According to ML-r2SCAN, Al3IrNb2 (P6_3/mmc) has a C11 of 312 GPa.
At the ML-r2SCAN level, La5Ag4In (P4/mmm) shows a C11 of 69 GPa.